Surrogate-model predictions for known or invented materials (not simulated directly)

CoMnSeO6 in C2/c, monoclinic
functional: ML-r2SCAN+U
remark: without LO-TO splitting
highest phonon wavenumber at q = 0 (without LO–TO splitting): 717 cm^-1

VOI in Pmmn, orthorhombic
functional: ML-HSE06
low-frequency dielectric constant: 10.0

Sn4Ru in I-43m, cubic
functional: ML-r2SCAN
bulk modulus: 78 GPa

Pb2GeF8 in C2/m, monoclinic, F_i
functional: ML-r2SCAN with HSE06 band edges
remark: further charges may be stable
acceptor ionization energy (0/1-): 1.54 eV

interface of KTaO3 with SrSn0.25Hf0.75O3, coherently strained to (001)-oriented SrTiO3
functional: an ML model of a dielectric-dependent hybrid+SOC
remark: this method failed a lab check
band offset VBM(KTaO3) − VBM(SrSn0.25Hf0.75O3): 0.22 eV

Y6MgAl5 in Cmmm, orthorhombic
functional: ML-r2SCAN
ΔEf: -0.40 eV atom⁻¹

TiN on Si(111), with segregated Pt
functional: ML-r2SCAN with HSE06 band edges
remark: this method failed a lab check
n-type Schottky barrier: 0.54 eV

Ce2O2(RuO4) in C2/c
functional: ML-HSE06
low-frequency dielectric constant: 28.1

Al(Tl) alloy at 400 K
functional: ML-r2SCAN
Gibbs energy of GB segregation: -0.77 eV

MgS0.3125Se0.6875/InP on Al0.125Ga0.875Sb(110)
functional: ML-HSE06+SOC
remark: this method failed a lab check
band offset VBM(MgS0.3125Se0.6875) − VBM(InP): -1.46 eV

Ba3(CrO3)As(10-12) surface in P63/mmc, hexagonal
functional: ML-r2SCAN+rVV10
ionisation energy: 1.73 eV

Mn in I-43m, cubic, dilute Y impurity
functional: ML-r2SCAN
solution energy relative to the elemental solute: 0.54 eV